Surrogate-model predictions for known or invented materials (not calculations).

Within ML-r²SCAN and HSE06, yttrium scandate (YScO3) (R-3) is found to have a static k value of 17.
Within ML-r²SCAN+rVV10 with HSE06 band edges, Pmmn Cu3Sn(100) on P21/m HfS3(001) (remark: this method failed a lab check) is found to have an n-type SBH of 0.2 eV.
Within ML-r²SCAN+rVV10, C6H14N4O8Te2 (Cc) is found to have a me* of 7 m₀.
The (010) face of CdSbO2I (Cmcm) was studied in ML-DFT-r2SCAN, where its ionisation energy equals 6.2 eV.